# Values estimated by a neural network for possibly hypothetical materials

Compound & Method & Remark & Hole barrier from the first layer into the second [eV] \\
\hline
junction between β-(Al₀.₆₂₅Ga₀.₃₇₅)₂O₃ and β-Al₀.₅In₀.₂₅Ga₁.₂₅O₃ on a (001) β-Ga₂O₃ substrate & an ML model of a dielectric-dependent hybrid + spin-orbit coupling & this method failed a lab check & -0.24 \\
junction between La₀.₅Bi₀.₅Al₀.₅Sc₀.₅O₃ and K₀.₅Na₀.₅SbO₃ on a (001) K₀.₅Ag₀.₅NbO₃ substrate & an ML model of a dielectric-dependent hybrid + spin-orbit coupling & this method failed a lab check & 1.27 \\
YLuO3/NaSbO3 on SrTiO3(001) & an ML model of a dielectric-dependent hybrid + spin-orbit coupling & this method failed a lab check & 1.25 \\
Ba0.5Pb0.5SnO3/PbSnO3 on SrTiO3(001) & an ML model of a dielectric-dependent hybrid + spin-orbit coupling & this method failed a lab check & -0.31 \\
PbZr0.5Ti0.5O3/SrSnO3 on SrTiO3(001) & an ML model of a dielectric-dependent hybrid + spin-orbit coupling & this method failed a lab check & 1.75 \\
junction between K₀.₅Ag₀.₅NbO₃ and SrTiO₃ on a (001) PbZr₀.₅Hf₀.₅O₃ substrate & an ML model of a dielectric-dependent hybrid + spin-orbit coupling & this method failed a lab check & 0.09 \\
junction between NaNbO₃ and BaHf₀.₂₅Ge₀.₇₅O₃ on a (001) GdScO₃ substrate & an ML model of a dielectric-dependent hybrid + spin-orbit coupling & this method failed a lab check & 0.05 \\
junction between SrZrO₃ and AgNbO₃ on a (001) Ba₀.₅Pb₀.₅TiO₃ substrate & an ML model of a dielectric-dependent hybrid + spin-orbit coupling & this method failed a lab check & -1.25 \\
junction between LaGaO₃ and Ba₀.₅Pb₀.₅TiO₃ on a (001) CaTiO₃ substrate & an ML model of a dielectric-dependent hybrid + spin-orbit coupling & this method failed a lab check & -1.32 \\
junction between AgNbO₃ and KTa₀.₂₅Nb₀.₇₅O₃ on a (001) PbSnO₃ substrate & an ML model of a dielectric-dependent hybrid + spin-orbit coupling & this method failed a lab check & 0.57 \\
junction between SrZr₀.₂₅Sn₀.₇₅O₃ and KNb₀.₅Sb₀.₅O₃ on a (001) K₀.₅Ag₀.₅Ta₀.₇₅Sb₀.₂₅O₃ substrate & an ML model of a dielectric-dependent hybrid + spin-orbit coupling & this method failed a lab check & -0.20 \\
junction between β-(Al₀.₇₅Ga₀.₂₅)₂O₃ and β-Al₀.₂₅In₀.₂₅Ga₁.₅O₃ on a (010) β-Ga₂O₃ substrate & an ML model of a dielectric-dependent hybrid + spin-orbit coupling & this method failed a lab check & -0.14 \\
junction between K₀.₅Ag₀.₅NbO₃ and K₀.₅Ag₀.₅SbO₃ on a (001) SrTiO₃ substrate & an ML model of a dielectric-dependent hybrid + spin-orbit coupling & this method failed a lab check & 0.00 \\
SrHfO3/BaSnO3 on BaZrO3(001) & an ML model of a dielectric-dependent hybrid + spin-orbit coupling & this method failed a lab check & -0.04 \\
junction between KTa₀.₅Nb₀.₅O₃ and KSbO₃ on a (001) KTaO₃ substrate & an ML model of a dielectric-dependent hybrid + spin-orbit coupling & this method failed a lab check & 0.17 \\
AgTaO3/PbSn0.25Ti0.75O3 on SrTiO3(001) & an ML model of a dielectric-dependent hybrid + spin-orbit coupling & this method failed a lab check & -0.40 \\
junction between CaZr₀.₅Ge₀.₅O₃ and LaScO₃ on a (001) BaSnO₃ substrate & an ML model of a dielectric-dependent hybrid + spin-orbit coupling & this method failed a lab check & -0.37 \\
junction between CaHfO₃ and YAlO₃ on a (001) SrTiO₃ substrate & an ML model of a dielectric-dependent hybrid + spin-orbit coupling & this method failed a lab check & -0.20 \\
junction between LaLuO₃ and Ba₀.₅Pb₀.₅ZrO₃ on a (001) SrHf₀.₂₅Ti₀.₇₅O₃ substrate & an ML model of a dielectric-dependent hybrid + spin-orbit coupling & this method failed a lab check & -0.10 \\
junction between SrZr₀.₇₅Hf₀.₂₅O₃ and BaTiO₃ on a (001) SrZrO₃ substrate & an ML model of a dielectric-dependent hybrid + spin-orbit coupling & this method failed a lab check & -0.93 \\
junction between La₀.₅Bi₀.₅AlO₃ and CaSnO₃ on a (001) La₀.₅Bi₀.₅Ga₀.₇₅Sc₀.₂₅O₃ substrate & an ML model of a dielectric-dependent hybrid + spin-orbit coupling & this method failed a lab check & 0.98 \\
KTa0.5Sb0.5O3/LaAlO3 on AgTa0.25Sb0.75O3(001) & an ML model of a dielectric-dependent hybrid + spin-orbit coupling & this method failed a lab check & -0.60 \\
junction between Ba₀.₅Sr₀.₅TiO₃ and KTaO₃ on a (001) LaAl₀.₅Sc₀.₅O₃ substrate & an ML model of a dielectric-dependent hybrid + spin-orbit coupling & this method failed a lab check & 0.48 \\
junction between LaAl₀.₅Sc₀.₅O₃ and AgNbO₃ on a (001) BaTiO₃ substrate & an ML model of a dielectric-dependent hybrid + spin-orbit coupling & this method failed a lab check & -0.88 \\
junction between KTa₀.₂₅Sb₀.₇₅O₃ and YScO₃ on a (001) BaTiO₃ substrate & an ML model of a dielectric-dependent hybrid + spin-orbit coupling & this method failed a lab check & -0.58 \\
junction between La₀.₅Y₀.₅Al₀.₂₅Sc₀.₇₅O₃ and SrSnO₃ on a (001) SrTiO₃ substrate & an ML model of a dielectric-dependent hybrid + spin-orbit coupling & this method failed a lab check & 0.79 \\
junction between NaNbO₃ and SrTiO₃ on a (001) AgTaO₃ substrate & an ML model of a dielectric-dependent hybrid + spin-orbit coupling & this method failed a lab check & -0.30 \\
junction between SrZrO₃ and Ba₀.₅Sr₀.₅HfO₃ on a (001) NdScO₃ substrate & an ML model of a dielectric-dependent hybrid + spin-orbit coupling & this method failed a lab check & -0.03 \\
junction between NaTaO₃ and La₀.₅Y₀.₅GaO₃ on a (001) LaAl₀.₇₅Sc₀.₂₅O₃ substrate & an ML model of a dielectric-dependent hybrid + spin-orbit coupling & this method failed a lab check & -0.17 \\
junction between β-(Al₀.₆₂₅Ga₀.₃₇₅)₂O₃ and β-Al₀.₂₅In₀.₂₅Ga₁.₅O₃ on a (2̄01) β-Ga₂O₃ substrate & an ML model of a dielectric-dependent hybrid + spin-orbit coupling & this method failed a lab check & -0.39 \\
Ba0.5Pb0.5HfO3/PbSnO3 on Ba0.5Pb0.5Hf0.5Ti0.5O3(001) & an ML model of a dielectric-dependent hybrid + spin-orbit coupling & this method failed a lab check & 0.06 \\
junction between β-AlGaO₃ and β-Al₁.₅In₀.₂₅Ga₀.₂₅O₃ on a (2̄01) β-Al₀.₅Ga₁.₅O₃ substrate & an ML model of a dielectric-dependent hybrid + spin-orbit coupling & this method failed a lab check & -0.06 \\